Output of a DFT surrogate for possibly hypothetical materials (not simulated directly).

## Hf2Rh3Ge in R-3m, (11-20) face
ML-r2SCAN results
electron work function: 4.30 eV

## Sb3GaN in P-4m2, neutral N vacancy, N-rich
ML-r2SCAN results
defect formation enthalpy ΔH_f: 1.02 eV

## PtV2O7 in Pa-3
ML-r2SCAN+U+rVV10 results
compression modulus: 65 GPa

## ZnO(000-1) with a TiNi2Ga overlayer
ML-r2SCAN with HSE06 band edges results
remark: this method failed a lab check
n-type SBH: 0.19 eV

## Cs2BaLuMgNbTe7 in P-1, (110) surface
ML-r2SCAN results
surface energy per unit area: 0.19 J m-2

## NdHSe in P63/mmc
ML-r2SCAN results
compression modulus: 80 GPa

## bct indium metal, dilute Ge solute
ML-r2SCAN results
impurity solution energy relative to its pure element: 0.75 eV

## SrLa3Zn2Rh2 in Pmmm
ML-r2SCAN+rVV10 results
Drude plasma frequency: 3.05 eV

## CuBCr4S8 in F-43m, at 300 K
ML-r2SCAN results
lattice thermal conductivity without isotope scattering: 14.3 W/mK

## V2O(SO4)2 in P41212, (001) face, from the bulk band edges
ML-HSE06 results
ionization potential: 8.03 eV

## O14H16CuN6S2 in Cmc21, (010) face, from the bulk band edges
ML-HSE06 results
ionization potential: 7.60 eV

## barium hexafluoroantimonate in P-1, Se-for-F substitution
ML-HSE06 results
remark: further charges may be stable
(0/−1) charge transition level above the VBM: 5.71 eV

## cubic ZnSe(100) with a matlockite-type PbBrF(001) overlayer, coincidence cell 2
ML-r2SCAN+rVV10 results
remark: this method failed a lab check
work of separation per unit area: 0.41 J m-2

## Li2YSc3Cu2Se8 in P21/c, Cu interstitial
ML-HSE06 results
remark: further charges may be stable
(+1/0) charge transition level above the VBM: 1.65 eV

## AlAsS in P-1
ML-r2SCAN+rVV10 results
lattice contribution to the thermal conductivity at 300 K (directional average, single isotope per element, r2SCAN + BTE): 8.8 W/mK

## diamond(001) with a Mg2Y overlayer
ML-r2SCAN results
areal energy density of the interface: 2.85 J m-2

## Zn8Ge4Si4SbP15 in P1, (01-2) surface
ML-r2SCAN results
surface energy per unit area: 0.91 J m-2

## interface of Ba0.5Pb0.5SnO3 with BaZr0.25Sn0.75O3 (substrate: Sr0.5Ca0.5ZrO3(001))
an ML model of a dielectric-dependent hybrid with spin–orbit coupling results
remark: this method failed a lab check
CBM of BaZr0.25Sn0.75O3 relative to Ba0.5Pb0.5SnO3: 1.40 eV

## Ni2PdIn in Fm-3m, (110) face
an ML model of the study of adsorption in HSE06+D4 (starting from r2SCAN's structures) results
ΔE_ads(OH) at the HSE06-D4 level: -0.14 eV

## In0.875Al0.125P/In0.125Al0.875As on InP(001)
ML-HSE06 with spin–orbit coupling results
remark: this method failed a lab check
CBM of In0.125Al0.875As relative to In0.875Al0.125P: 0.26 eV

## Ca3Zr3Bi3Pt20 in I-42m, (110) face
ML-r2SCAN results
electron work function: 4.27 eV

## Ca5Sn2N6 in C2/m, Ca and Sn on each other's sites, charge: 0
ML-r2SCAN results
formation energy of a close antisite pair: 2.16 eV

## InGaP2(001) with a Pd2B overlayer
ML-r2SCAN with HSE06 band edges results
remark: this method failed a lab check
n-type SBH: 0.92 eV

## interface of Al0.125Ga0.875As with Al0.25Ga0.75P (substrate: Ge(110))
ML-HSE06 with spin–orbit coupling results
remark: this method failed a lab check
VBM of Al0.125Ga0.875As relative to Al0.25Ga0.75P: 0.42 eV

## CsSbS2 in C2/c
ML-r2SCAN+rVV10 results
G: 7.5 GPa

## inverse spinel dicadmium stannate in P4122
ML-r2SCAN results
α_V/3 at 300 K: 6.3 ppm/K

## Ba3CaPb2O6 in P-3m1, temperature: 300
ML-r2SCAN results
lattice contribution to the thermal conductivity at 300 K (directional average, single isotope per element, r2SCAN + BTE): 2.20 W/mK

## V2Rh9Al in P4/mmm
ML-r2SCAN results
formation enthalpy: -0.46 eV atom⁻¹

## Cu2CdGeSe2S2 in Fmm2
ML-r2SCAN results
formation enthalpy: -0.46 eV atom⁻¹

## Sr6La4AgAu3 in P-43m
ML-r2SCAN results
Drude plasma frequency: 1.69 eV

## amorphous Sb67Te33
ML-r2SCAN with HSE06's shift results
remark: a learned potential made the glass; this method failed a lab check
predicted Tauc gap energy E_T: 0.29 eV

## CdYAl3O7 in Cc
ML-HSE06 results
predicted energy band gap: 4.80 eV